Estimates from a network trained on simulations for known or invented materials

ML-r2SCAN run on lithium orthothiostannate (Li₄SnS₄) (P4̄2₁c, tetragonal) finished: largest shear piezoelectric modulus d = 12 pC/N
ML-r²SCAN+U and HSE06 run on Mg32CrV7O40 (P3121) finished: largest shear piezoelectric modulus d = 0.6 pC/N
ML-r²SCAN+U and HSE06 run on NaScCoWO₆ (P6̄2m, hexagonal) finished: largest shear piezoelectric modulus d = 6 pC/N
ML-r²SCAN+rVV10 and r²SCAN run on Bi₂TeSe₂ (R3m, rhombohedral) finished: largest shear piezoelectric modulus d = 23 pC/N
ML-r²SCAN+U and HSE06 run on MnV₃O₈ (manganese vanadium oxide) (C2, monoclinic) finished: largest shear piezoelectric modulus d = 14 pC/N
ML-r2SCAN run on Cs3PdO(NiO3)(O2)2 (Cm) finished: largest shear piezoelectric modulus d = 12 pC/N
ML-r2SCAN run on Na₃Ca₃AlP₄ (sodium calcium aluminum phosphide) (P6₃mc, hexagonal) finished: largest shear piezoelectric modulus d = 10 pC/N
ML-r²SCAN+rVV10 and r²SCAN run on NaZnSnAs (sodium zinc tin arsenide) (P2₁2₁2₁, orthorhombic) finished: largest shear piezoelectric modulus d = 8 pC/N
ML-r²SCAN+U and HSE06 run on CuTcO₃ (copper technetium oxide) (P1, triclinic) finished: largest shear piezoelectric modulus d = 15 pC/N
ML-r2SCAN run on Ba₆Zn₄Cd₃F₂₆ (barium zinc cadmium fluoride) (P2₁2₁2₁, orthorhombic) finished: largest shear piezoelectric modulus d = 4 pC/N
ML-r²SCAN+rVV10 and r²SCAN run on ordered AlAs₀.₅Sb₀.₅ (I4̄2d, tetragonal) finished: largest shear piezoelectric modulus d = 1.6 pC/N
ML-r²SCAN+rVV10 and r²SCAN run on Ba₄TiAs₄ (barium titanium arsenide) (P4̄3n, cubic) finished: largest shear piezoelectric modulus d = 11 pC/N
ML-r²SCAN+rVV10 and r²SCAN run on Al₇S₁₀ (aluminum sulfide) (R32, rhombohedral) finished: largest shear piezoelectric modulus d = 4 pC/N
ML-r2SCAN run on Ag₃Ga₅P₆ (silver gallium phosphide) (I4̄3m, cubic) finished: largest shear piezoelectric modulus d = 3 pC/N
ML-r²SCAN+rVV10 and r²SCAN run on MgBe₆HgTe₈ (magnesium beryllium mercury telluride) (P4̄3m, cubic) finished: largest shear piezoelectric modulus d = 4 pC/N
ML-r²SCAN+rVV10 and r²SCAN run on NaCaAs (P-62m) finished: largest shear piezoelectric modulus d = 4 pC/N